Values estimated by a neural network for real and hypothetical materials (not first-principles results):

Within ML-r²SCAN+rVV10, C10H16Cl4N6Pd in P-1 is found to have a conduction-band effective mass of 6.3 m₀. Within ML-r²SCAN, monoclinic Sr3Lu4O9 in C2/m is found to have a conduction-band effective mass of 0.62 m₀. Within ML-r²SCAN+rVV10, triclinic C7H11NO8Pb in P-1 is found to have a conduction-band effective mass of 5.5 m₀. Within ML-r²SCAN, without spin-orbit coupling, over all directions, monoclinic Ca3MgNiS5 in P21/c is found to have a conduction-band effective mass of 4.5 m₀. Within ML-r²SCAN+rVV10, orthorhombic C5H9LuN2O8 in C2221 is found to have a conduction-band effective mass of 6.8 m₀. Within ML-r²SCAN+U, CaCrF6 in Pmm2 is found to have a conduction-band effective mass of 14.7 m₀. trigonal Cs2LuScS5 in P-3m1 was studied in ML-r²SCAN+rVV10, where its conduction-band effective mass equals 0.66 m₀. monoclinic C12H14CaN8 in P21/c was studied in ML-r²SCAN+rVV10, where its conduction-band effective mass equals 5.3 m₀. trigonal KLi6TaV2O14 in P31c was studied in ML-r²SCAN, where its conduction-band effective mass equals 8.3 m₀. Within ML-r²SCAN+rVV10, triclinic C14H9Cl3O2 in P-1 is found to have a conduction-band effective mass of 6.7 m₀. tetragonal Mg2SnGeP4 in I-4 was studied in ML-r²SCAN+rVV10, where its conduction-band effective mass equals 0.49 m₀. RaAlH5 in Pna21 was studied in ML-r²SCAN, where its conduction-band effective mass equals 0.62 m₀.